Machine-learning estimates, not calculations

surrogate HSE06 predicts that the O monovacancy directly beside Al substituting for Sc in bixbyite Sc2O3 (remark: shallow levels aren't counted) has a transition level above valence band (+1/0) of 4.39 eV.

estimated HSE06 predicts that Sn on the Ge sublattice immediately neighbouring the Cr interstitial in germanium has a E_B (neutral) of 0.05 eV.

ML-estimated HSE06 gives interstitial S with charge -2 in MgO (rock-salt) a migration enthalpy of 1.82 eV.

estimated HSE06 predicts that a nearest-neighbor pair of interstitial Fe and a F_As substitution in zinc-blende GaAs (space group F-43m) (remark: shallow levels aren't counted) has a 0/-1 ionization level above the VBM of 1.12 eV.

surrogate HSE06 predicts that the Nb_La-Be_i complex in rhombohedral LaAlO3 (remark: shallow levels aren't counted) has a transition level above valence band (+3/+2) of 3.39 eV.

ML-HSE06 predicts that Hf occupying one Zn site directly beside a vacancy on the Te sublattice in zinc-blende ZnTe (remark: shallow levels aren't counted) has a ε(+1/0) above the valence band maximum of 1.41 eV.

ML-estimated HSE06 predicts that Re on the W site beside Mg on the W site in 2H-WS2 (remark: shallow levels aren't counted) has a depth of the 0/-1 level below the CBM of 1.32 eV.

estimated HSE06 gives a complex of molybdenum substituting for boron and a chromium atom at an interstitial site in BN (space group F-43m) (remark: shallow levels aren't counted) an energy of the +3/+2 transition above the valence band top of 1.3 eV.

estimated HSE06 predicts that Pd on the C site paired with a vacancy on the C site in diamond has a binding energy (positive if they attract) (between neutral defects) of 8.91 eV.

ML-estimated HSE06 predicts that substitutional K on the In sublattice paired with Ti in place of one In atom in bixbyite In2O3 (remark: shallow levels aren't counted) has a ε(+1/0) measured down from the conduction band edge of 1.96 eV.

ML-estimated HSE06 gives C on the O sublattice paired with Y on the Ti sublattice at nearest-neighbour distance in rutile TiO2 (space group P42/mnm) a binding energy for E_F pinned at the host's own trapped hole's level of 0.26 eV.

ML-predicted HSE06 gives the Cu_i-H_i complex in fluorite CaF2 a binding energy (positive if they attract) (between neutral defects) of 3.6 eV.

estimated HSE06 gives Lu at a site normally held by Al in the first coordination shell of the Li-on-Al substitution in wurtzite AlN a binding energy (Fermi level at the conduction band's bottom) of 0.19 eV.

surrogate HSE06 predicts that the 1NN complex of the Na-on-Hf substitution with substitutional W on the Hf site in Hf0.5Zr0.5O2 in hafnia's polar orthorhombic form, with Hf and Zr in alternate (001) planes has a binding energy (positive if they attract) (Na_Hf(-3) + W_Hf(+2) → Na_Hf–W_Hf(-1)) of 1.31 eV.

surrogate r2SCAN gives Ta on the Ag site paired with a Ag vacancy in Ag (fcc) a migration energy of 0.71 eV.

estimated DFT-HSE06 predicts that a defect pair of a missing O atom and vanadium at an interstitial site in hexagonal lanthanum(III) oxide (space group #164) has a pair binding energy ((v_{O}–vanadiumᵢ)³⁺ from v_{O}²⁺ + vanadiumᵢ⁺, energy cost of separating the pair) of 0.29 eV.

ML-predicted HSE06 gives Cl at a site normally held by O and Sc occupying one Zn site side by side in wurtzite ZnO a neutral complex dissociation energy of -0.75 eV.

surrogate r2SCAN gives Mg on Zr moving with a neighbouring V_Zr [-6] in ZrO2 (tetragonal) a migration barrier of 2.63 eV.

ML-HSE06 gives a nearest-neighbor pair of a Co_i interstitial and Pd replacing a Si atom in c-Si a binding energy of the complex formed via Pd_Si(-1) + Co_i(+1) → Pd_Si–Co_i(0) of 0.97 eV.

ML-predicted r2SCAN gives the -2 state of vacancy-assisted Zr on Ga sites (with V_Ga) in zinc-blende GaSb an energy barrier for diffusion (excluding formation) of 1.87 eV.

ML-predicted HSE06 gives Si at a Zr site beside substitutional Mg on the Zr sublattice in zircon, ZrSiO4 (remark: shallow levels aren't counted) a position of the -1/-2 level above the VBM of 1.37 eV.

ML-estimated r2SCAN gives the 0 state of O-site S with an adjacent O vacancy in Y2O3 (space group Ia-3) (bixbyite) a migration barrier of 2.4 eV.

ML-HSE06 predicts that a nearest-neighbor pair of interstitial Na and Ge on the C site in 3C-SiC has a binding energy for Ge_C(0) + Na_i(+1) → Ge_C–Na_i(+1) of 0.29 eV.

surrogate HSE06 gives a nearest-neighbor pair of a Ni interstitial and Li in place of one Be atom in wurtzite BeO (remark: shallow levels aren't counted) a position of the 0/-1 level above the VBM of 5.59 eV.